Neural-network predictions (not first-principles results):

[ML-r2SCAN+rVV10] amorphous Zn54Ga27Si14Ge5 oxide (remark: a learned potential made the glass): mass per unit volume = 4.81 g/cm³